Surrogate-model predictions

Q: What does ML-predicted r2SCAN+rVV10 give for AlSb(110) grown on Cu3VS4(110)?
A: The separation work is 0.8 J m-2.